GaN(10-10)/Cu₃Se₂ interface | ML-DFT (r2SCAN) | interface energy 1.40 J/m²
Mo (Pm-3n), dilute V solute | ML-DFT (r2SCAN) | heat of solution from its element -0.26 eV
Bi₃SbS₃ (001) (P2₁/m, no. 11) | ML-r2SCAN+rVV10 | ionization energy 5.19 eV
As₂₆Te₃₀Se₁₆S₂₈ glass | an ML model of a learned potential | density 4.31 g/cm³
ZnGa₂GeAs₄ (120) (Pmn2₁, no. 31) | ML-r2SCAN+rVV10 | surface energy 0.77 J/m2
BaSr₂Nb₆F₂₀ (P2₁/m, no. 11), Nb vacancy (v_Nb) diffusion, ion charge: 2, path: the easiest | ML-HSE06 on a learned potential's paths | migration barrier 1.92 eV
Mg₂Zn₂Te₃Se (C2, no. 5), neutral missing Te atom (VTe), Te-rich | ML-DFT (r2SCAN) | defect formation energy 3.61 eV
BaMg₃TiS₆ (P2₁, no. 4) | ML-G0W0@HSE06 with spin-orbit coupling | predicted band gap 2.90 eV
Sr₂BiInS₅ (Cm, no. 8) | ML-r2SCAN+rVV10 | hole mass 0.76 m_e
CrMnGe₂ (P2₁/m, no. 11) | ML-DFT (r2SCAN) | plasma frequency 2.45 eV
Cr (Im-3m), dilute Ag solute | ML-DFT (r2SCAN) | heat of solution from its element 1.91 eV
Sr₆Si₄Ni₁₈As₂Pt₃ (Im-3m, no. 229) | ML-DFT (r2SCAN) | plasma frequency 2.19 eV
Zn₉Rb₄Te₁₁ (31-1) (Pm, no. 6) | ML-DFT (r2SCAN) | surface energy 0.25 J/m2
Mn₂Ca (001) (Cmcm, no. 63) | ML-DFT (r2SCAN) | surface energy 0.86 J/m2
ordered In₀.₅Ga₀.₅F₃ (R-3, no. 148), at 300 K | ML-DFT (r2SCAN) | isotopically pure lattice thermal conductivity 6.4 W/(m K)
interface between K(110) and Ta-terminated TaN(0001) (ε-TaN structure) | ML-r2SCAN+rVV10 (remark: this method failed a lab check) | work of separation 1.33 J/m²